Machine-learning estimates, not calculations

Crystal, Theory, Remark, Separation work [J m-2]
P42/mnm RuO2(100) on R-3m SnSb2Te4(0001), ML-estimated r2SCAN+rVV10, this method failed a lab check: work of separation, 0.32
Im-3m V(100) on P6/mmm NbAu2(11-20), ML-estimated r2SCAN+rVV10, -, 3.88
hexagonal Nb4AlC3(0001)/tetragonal silver indium sulfide (110) junction, ML-estimated r2SCAN+rVV10, this method failed a lab check: work of separation, 2.77
I4/mmm MoSi2(001) on Pm-3m ThRh3(111), ML-estimated r2SCAN+rVV10, -, 4.07
P6/mmm TaB2(10-11) on R-3m RbLaS2(0001), ML-estimated r2SCAN+rVV10, this method failed a lab check: work of separation, 0.29
orthorhombic Y4C5(010)/cubic MgPd(110) junction, ML-estimated r2SCAN+rVV10, -, 2.05
rhombohedral PdCoO2(01-12)/monoclinic Co2Al9(101) junction, ML-estimated r2SCAN+rVV10, -, 2.85
Fm-3m Au(100) on Fm-3m Ag(110), ML-estimated r2SCAN+rVV10, -, 2.44
bcc tungsten(100)/tetragonal Rb2CaH4(001) junction, ML-estimated r2SCAN+rVV10, this method failed a lab check: work of separation, 0.76
cubic SrMg(100)/hexagonal dysprosium(10-10) junction, ML-estimated r2SCAN+rVV10, -, 1.6
P6/mmm LaGa2(10-11) on R-3m Sr2NBr(10-14), ML-estimated r2SCAN+rVV10, this method failed a lab check: work of separation, 0.83
fluorite-type nickel disilicide (110)/rhombohedral LaCuO2(11-20) junction, ML-estimated r2SCAN+rVV10, this method failed a lab check: work of separation, 0.93